These calculated values have been blurred a little, so none is exact.

Modelling a-Pt0.50Si0.50/Si interface model 1 with Sn_Si in plane 1 (site 1, 4 Si in the first shell) with approximate HSE06 with spin–orbit coupling, one finds that the change in electron Schottky barrier height is -0.09 eV.
What does approximate r2SCAN (VASP, relaxed) give for the change in electron Schottky barrier height of As_Ge on the film side of the a-Ti0.33(Si,Ge)0.67/Si0.5Ge0.5 interface (site 5, coordinated by 3 Ti and 2 Si, sample 3)? about 0.08 eV.
The change in electron Schottky barrier height for the carbon dopant replacing silicon at film site 12, next to 8 Ti and 1 Si atoms, in sample 18 of an amorphous Ti0.50Si0.50 contact to silicon, according to approximate r2SCAN (Ansatz, on VASP's structure, k points: 3), is -0.1 eV.
If you need the change in electron Schottky barrier height for In substituting for Si in atomic layer 2 of the interface between amorphous Ti0.50Si0.50 and Si (site 4, coordinated by 1 Ti and 4 Si, sample 7), approximate r2SCAN (VASP, relaxed, spin orbit: False) gives 0.10 eV.
What does approximate HSE06 with spin–orbit coupling give for the change in electron Schottky barrier height of the P-for-Si substitution in layer 3 of a-Ti0.50(Si,Ge)0.50/Si0.5Ge0.5 interface sample 1 (site 1, NN: 2 Ge + 2 Si)? -0.85 eV.
Evaluating the change in electron Schottky barrier height for the S-doped a-Ti0.50(Si,Ge)0.50 contact on Si0.5Ge0.5 (wide sample 5, dopant on Ge site 3 in layer 2, coordination 1 Ti + 3 Ge + 1 Si) with approximate HSE06 with spin–orbit coupling gives about -0.13 eV.
With the approximate r2SCAN (VASP, relaxed, k points: 4) functional, the change in electron Schottky barrier height for a-Ti0.50Si0.50/Si interface model 9 with B_Si in plane 4 (site 1, 4 Si in the first shell) works out to about 0.6 eV.
System: Sb substituting for Si in atomic layer 1 of the interface between amorphous Pt0.50Si0.50 and Si (site 1, coordinated by 2 Pt and 2 Si, sample 2); functional: approximate r2SCAN (Ansatz, on VASP's structure, k points: 4, spin orbit: False); change in electron Schottky barrier height: -0.09 eV.
Approximate HSE06 (Ansatz, unrelaxed, k points: 2) change in electron Schottky barrier height for sample 2 of the contact of amorphous Ti0.62(Si,Ge)0.38 on Si0.5Ge0.5 with Ge replaced by Al at plane 3, site 4 (3 Ge and 1 Si neighbours): about 0.60 eV.
The approximate HSE06 with spin–orbit coupling functional places the change in electron Schottky barrier height for the In-for-Si substitution in layer 4 of a-Ti0.50(Si,Ge)0.50/Si0.5Ge0.5 interface sample 17 (site 1, NN: 2 Ge + 2 Si) at about 0.89 eV.
Entry for sample 2 of the contact of amorphous Ni0.50(Si,Ge)0.50 on Si0.5Ge0.5 with Ge replaced by Sn at plane 2, site 4 (2 Ge and 2 Si neighbours): approximate r2SCAN (VASP, unrelaxed, k points: 4, spin orbit: False) change in electron Schottky barrier height = 0.0 eV.
In this work, the change in electron Schottky barrier height for an amorphous Ti0.62(Si,Ge)0.38 contact to Si0.5Ge0.5 with Sb substituting for Si in the film (site 1 of sample 3, neighbours: 4 Ti, 3 Ge) at the approximate r2SCAN (VASP, unrelaxed) level is -0.06 eV.
[approximate r2SCAN (VASP, unrelaxed, k points: 4)] The change in electron Schottky barrier height for B substituting for Si in atomic layer 2 of the interface between amorphous Ti0.50Si0.50 and Si (site 2, coordinated by 1 Ti and 4 Si, sample 26) is about 0.19 eV.
Approximate r2SCAN (Ansatz, unrelaxed) | In for Si in the film (site 10, with 4 Ti and 3 Si as neighbours) at a contact of amorphous Ti0.50Si0.50 on Si, wide sample 10 | change in electron Schottky barrier height | 0.1 eV
Going by approximate r2SCAN (VASP, relaxed), the change in electron Schottky barrier height for B_Si at the a-Ti0.50(Si,Ge)0.50/Si0.5Ge0.5 contact (sample 13, plane 2, site 4, nearest neighbours: 2 Ti, 3 Si) should be about 0.07 eV.
Next is a-Ti0.50Si0.50/Si interface model 10 with In_Si in plane 2 (site 4, 4 Si in the first shell), where approximate r2SCAN (VASP, relaxed, spin orbit: False) puts the change in electron Schottky barrier height at about 0.2 eV.
The approximate HSE06 with spin–orbit coupling value of the change in electron Schottky barrier height for a-Ti0.33Si0.67/Si interface model 3 with In_Si in plane 2 (site 4, 4 Si in the first shell) is about 0.27 eV.
The change in electron Schottky barrier height obtained with approximate r2SCAN (Ansatz, unrelaxed, k points: 4) for B for Si in plane 2 (site 4, with 1 Ti and 4 Si as neighbours) at a contact of amorphous Ti0.50Si0.50 on Si, sample 7 is 0.01 eV.
